# Output of a DFT surrogate for real and hypothetical materials

Formula, Space group, Theory, Surface energy per unit area [J m-2]
In(N3)3(11-26) surface, "R-3, rhombohedral", ML-r2SCAN+rVV10, 0.2